Formula; Symmetry; Functional; Mean sound velocity vm [km/s]
Y₄RhPt₅; C2/m; ML-r²SCAN; 2.1
Y₁₀Mn₂AlFeRh₄; Pmm2; ML-r²SCAN; 2.5
SrCaSn₂Rh; P4/mmm; ML-r²SCAN; 2.4
YMn₃V₉; C2/m; ML-r²SCAN; 3.2